Rough figures, taken from calculations and perturbed at random

crystal & symmetry & case & theory & remark & result \\
\hline
HfZrO4 & Pc & F_O-Sr_Hf complex, an ordered alloy & approximate HSE06 & - & binding energy (positive if they attract) (Fermi level at the conduction band's bottom) 0.25 eV \\
cubic GaAs & - & In_Ga-Zn_Ga pair & approximate HSE06 & - & binding energy with the Fermi level at mid-gap 0.16 eV \\
diamond cubic Si & Fd-3m & nearest-neighbor pair of a Cr interstitial and Al on the Si site & approximate HSE06 & - & reaction energy gain for Al_Si(-1) + Cr_i(+1) → Al_Si–Cr_i(0) 0.31 eV \\
wurtzite GaN & P63mc & Mn_Ga-S_N pair & approximate HSE06 & - & binding energy of the pair in charge state 0 0.68 eV \\
HfO2 & Pca21 & one N atom in place of a host O atom as a nearest neighbour of Mg on the Hf sublattice & approximate HSE06 & Mg_Hf–N_O(-1) has rearranged away from the named sites; the host may rearrange around Mg_Hf–N_O(-1) & pair binding energy (Mg_Hf(-2) + N_O(+1) → Mg_Hf–N_O(-1)) 0.94 eV \\
α-quartz SiO2 & - & As on Si's site next to interstitial O & approximate HSE06 & - & neutral-state association energy 2.52 eV \\